{"formula": "glassy Al₀.₄₄Ti₀.₃₁Ga₀.₁₃Y₀.₁₂O₁.₆₆", "xc": "ML-r²SCAN with HSE06's shift", "remark": "a learned potential made the glass; this method failed a lab check", "predicted Tauc gap [eV]": 4.41}
{"formula": "Cd₂NiSe₃", "sg": "Cc", "xc": "ML-r2SCAN meta-GGA", "electronic permittivity by r2SCAN": 8.5}
{"formula": "Sr₃CaGeRuO₁₀", "sg": "P4/ncc", "xc": "ML-r²SCAN+rVV10", "mean lattice thermal conductivity with one isotope of each element at 300 K by the Boltzmann equation in r2SCAN [W/(m K)]": 1.99}
{"formula": "MgPd₂Br₆", "sg": "Pa-3", "xc": "ML-r²SCAN, quasi-harmonic to first order", "mean linear thermal expansion at 300 K by r2SCAN [10⁻⁶/K]": 20.3}
{"formula": "glassy hafnium zirconium oxynitride (Hf₀.₈Zr₀.₂O₁.₈₅₄N₀.₀₉₈)", "xc": "ML-r2SCAN meta-GGA", "remark": "a learned potential made the glass", "static dielectric constant": 20.9}
{"formula": "Cs2RbCrO4", "sg": "C2", "case": "(11-1) surface, from the bulk band edges", "xc": "ML-r²SCAN+U", "ionization energy [eV]": 1.98}
{"formula": "MgZnTe2", "sg": "I-42d", "case": "Al on Zn's site, in the growth that favours it most", "xc": "ML-r²SCAN+rVV10 with HSE06 band edges", "remark": "further charges may be stable", "formation energy with Fermi level in mid gap [eV]": 0.15}
{"formula": "La₆Cu₁₃Ge₄", "sg": "Im-3m", "xc": "ML-r2SCAN meta-GGA", "phonon-limited resistivity at 300 K [μΩ cm]": 97}
{"formula": "crystalline RuW/a-HfO₂", "xc": "ML-r2SCAN meta-GGA", "remark": "a learned potential made the glass; this method failed a lab check", "effective work function [eV]": 4.22}
{"formula": "TiAl(101)/BaO(001)", "xc": "ML-r²SCAN+rVV10 with HSE06 band edges", "electron barrier [eV]": 0.10}
{"formula": "YAu₂Zn₃ (10-11) surface", "sg": "P6/mmm", "xc": "an ML model of the study of adsorption in HSE06 (starting from r²SCAN's structures)", "adsorption energy of OH by HSE06 [eV]": -1.14}
{"formula": "Pb2GeS3", "sg": "Imm2", "xc": "ML-r2SCAN meta-GGA", "mean lattice thermal conductivity with one isotope of each element at 300 K by the Boltzmann equation in r2SCAN [W/(m K)]": 1.11}
{"formula": "Hg₄SiO₄", "sg": "P3m1", "case": "neutral oxygen vacancy defect, O-rich", "xc": "ML-r2SCAN meta-GGA", "formation energy [eV]": 2.42}
{"formula": "Zn₂BeN₂", "sg": "P4/mmm", "case": "Vac_N migration, path: the easiest", "xc": "ML-r²SCAN on a learned potential's paths", "migration barrier [eV]": 1.35}
{"formula": "melt-quenched amorphous Ti₀.₅₅Cu₀.₃₃B₀.₁₂", "xc": "ML-r2SCAN meta-GGA", "remark": "a learned potential made the glass; the modulus is about 15% above a fully relaxed glass's", "Young's modulus [GPa]": 110}
{"formula": "Ba₂IrPdGe", "sg": "P4/nmm", "xc": "ML-r2SCAN meta-GGA", "formation energy [eV per atom]": -0.62}
{"formula": "iron disilicide (FeSi₂)", "sg": "Cmce", "case": "silicon-site boron, in the growth that favours it most", "xc": "ML-r²SCAN with HSE06 band edges", "remark": "further charges may be stable", "formation energy with Fermi level in mid gap [eV]": 1.01}
{"formula": "MgZn3O4", "sg": "Pmn21", "case": "F on O's site", "xc": "ML-HSE06 hybrid DFT", "remark": "further charges may be stable", "transition level above valence band (+1/0) [eV]": 3.20}
{"formula": "K₂Be₃H₈", "sg": "C2/m", "xc": "ML-HSE06 hybrid DFT", "predicted band gap [eV]": 5.76}
{"formula": "Ca3GeSe4", "sg": "Pmm2", "xc": "ML-r²SCAN+rVV10", "electron effective mass [electron masses]": 0.30}
{"formula": "BaO(100) grown on InGaSb₂(100) [zincblende (110)]", "xc": "ML-r²SCAN+rVV10 with HSE06 band edges", "valence offset (film less substrate) [eV]": -1.94}
{"formula": "zinc fluoride (ZnF₂)", "sg": "Fm-3m", "xc": "ML-r²SCAN+U", "shear modulus [GPa]": 40.0}
{"formula": "film of NbIr(101) on AlAs(100)", "xc": "ML-r²SCAN+rVV10 with HSE06 band edges", "remark": "this method failed a lab check", "electron barrier [eV]": 1.14}
{"formula": "glassy Si₀.₄₁Se₀.₃₂S₀.₁₁Sb₀.₀₉Ge₀.₀₇", "xc": "ML-r²SCAN+D3", "remark": "a learned potential made the glass", "formation energy [eV/atom]": -0.21}